Values estimated by a neural network for known or invented materials (not first-principles results)

MgNiAs2O7 (P-1, #2) was studied in ML-r2SCAN+U, where its hole effective mass mh* equals 10.7 m0.
Tl2HgF6 (Fm-3m, #225) was studied in ML-r²SCAN, where its average electron effective mass equals 0.89 m0.
Within ML-r2SCAN+rVV10, La(111) on Ni2Si(210) (Co2Si structure) (remark: this method failed a lab check) is found to have a work of separation of 3.19 J/m2.
amorphous Sn59Co41 oxide was studied in ML-r2SCAN+rVV10 (remark: a learned potential made the glass), where its dens. equals 6.31 g/cc.
Ta3Te3S (P63/m, #176) was studied in ML-r²SCAN, where its modulus of rigidity (G) equals 46.2 GPa.
Within ML-r²SCAN, MgSb2O5 (P-4m2, #115) (remark: without LO-TO splitting) is found to have a highest phonon wavenumber at q = 0 (without LO–TO splitting) of 751 cm^-1.
Si–Ta–Sc–O glass (24.9 at.% Si, 5.6 at.% Ta, 2.3 at.% Sc and 67.2 at.% O) was studied in ML-HSE (remark: a learned potential made the glass), where its predicted band gap including tail states equals 5.33 eV.
PtGeSeS2 (C2/m, #12) was studied in ML-r2SCAN and r2SCAN+rVV10, where its ε_inf equals 7.37.
4H-SiC with an amorphous Er0.6Sr0.4O1.3 overlayer was studied in ML-r2SCAN with hybrid band edges (remark: a learned potential made the glass; this method failed a lab check; 4f levels left out), where its conduction-band edge of Er0.6Sr0.4O1.3 above that of 4H-SiC equals -0.33 eV.
Rb3LaHf2Nb2O12 (C2) was studied in ML-HSE, where its predicted E_gap equals 3.92 eV.
F-43m GaP(110) on Pbcn Rh2O3(100) was studied in ML-r2SCAN+rVV10 with HSE06 band edges, where its valence-band edge of GaP above that of Rh2O3 equals 0.57 eV.
The (10-12) surface of Li9Hf10Ag6P15 (P3m1) was studied in ML-GGA-PBEsol, where its specific surface energy equals 0.92 J/m2.
Within ML-HSE06 + SOC, InGaAs (81.25% In)/InAsP (31.25% P) (substrate: Al0.1875Ga0.8125Sb(001)) (remark: this method failed a lab check) is found to have a conduction-band edge of InAs0.6875P0.3125 above that of In0.8125Ga0.1875As of 0.15 eV.
Hf and Te on each other's sites in Ag2HfTeO6 (Fm-3m, #225) (charge: 0) was studied in ML-r²SCAN, where its swap energy ΔE_swap for two nearby atoms equals 1.77 eV.
The (01-12) facet of rubidium metaborate (RbBO2) (R-3c, #167) was studied in ML-r²SCAN, where its E_vac − E_VBM equals 4.09 eV.
the ZrSnO4(100) surface (Cmmm, #65) was studied in ML-r²SCAN, where its E_vac − E_VBM equals 7.53 eV.